A fitted model's guesses for known or invented materials (not first-principles results)

When ZrCuKTe₃ in Cmcm is calculated with ML-r2SCAN, the αh is 1.08.

When Sn₁₁NiSr in C2/m is calculated with ML-r2SCAN, the C_abs/V of a small sphere in water (400–700 nm) is 8.79 μm²/μm³.

When La3Cr2Se in Immm is calculated with ML-r2SCAN+rVV10, the electrical resistivity times electron mean free path (ρ·λ) for transport along the best axis is 25.3 ×10⁻¹⁶ Ω m².

We ran ML-r2SCAN+rVV10 on Ba₃SeTe₂ in Immm and found that its ΘD from the first moment of the phonon DOS is 163 K.